Surrogate-model predictions

beryllium oxide (10−10)/zinc(0001) interface
functional: ML-r2SCAN+rVV10
remark: this method failed a lab check: a work of adhesion's change between two substrates
work of separation: 0.4 J/m²

P63mc MoN(10-11) on Cmcm Y3Ge4(001)
functional: ML-r2SCAN+rVV10
work of separation: 3 J/m²